Crystal	Space group	Theory	E_g (r2SCAN, no SOC) [eV]
rhombohedral KSbI4	R3, rhombohedral	ML-r²SCAN	2.1
monoclinic Cs2Sr2NiAgF9	C2/c, monoclinic	ML-r²SCAN	3.3
monoclinic La2NaP2O	C2/m, monoclinic	ML-r²SCAN	0.9
triclinic Na2Mg3Si6O16	P-1, triclinic	ML-r²SCAN	5.5
monoclinic FrOLi	P2_1/m, monoclinic	ML-r²SCAN	2.3
triclinic Mg3Cu5AgSnP10	P-1, triclinic	ML-r²SCAN	0.6
trigonal RbKThCl6	P-31c, trigonal	ML-r²SCAN	5.5
triclinic Ir6H11Nb2Br4P	P-1, triclinic	ML-r²SCAN	1.0
monoclinic Cu2Sb2SiS6	Cc, monoclinic	ML-r²SCAN	1.3
OsTc2Se6	P3m1	ML-r²SCAN	0.5
trigonal CsTlZnCl6	P312, trigonal	ML-r²SCAN	2.8
trigonal RbY(SeO4)2	P-3, trigonal	ML-r²SCAN	5.0